compound, symmetry, method, hole DOS effective mass [mₑ]
C₈H₁₀N₂O₇Se, No. 2, ML-r2SCAN+rVV10, 10
Cu₃Sc₂AlO₆, No. 12, ML-r²SCAN, 9
NbTl₃Cu₃RhS₈, No. 148, ML-r2SCAN+rVV10, 3.7
MnWF₆, No. 2, ML-r2SCAN+U, 12
CsBeAuS₂, No. 67, ML-r2SCAN+rVV10, 1.1
V₂O₃(SO₄)₂, No. 15, ML-r²SCAN, 9
C3H9AlO9, R-3, ML-r2SCAN+rVV10, 14
NaPuClF₄, No. 12, ML-r²SCAN, 7
RbTl₃Cl₄, No. 65, ML-r2SCAN+rVV10, 0.9
C₆H₁₄Ge₃Mg₂O₆, No. 18, ML-r2SCAN+rVV10, 9
C₁₄H₁₅FN₄O₄, No. 2, ML-r2SCAN+rVV10, 9
Rb₄AuBr₂Cl, No. 10, ML-r2SCAN+rVV10, 6
C₃₀H₂₈Cl₂N₄O₂Rh, No. 2, ML-r2SCAN+rVV10, 10
Y₂GeSe₅, No. 62, ML-r²SCAN, 1.1
Ca₂As₂O₇, No. 12, ML-r²SCAN, 6
SiO(SO₄), No. 62, ML-r²SCAN, 5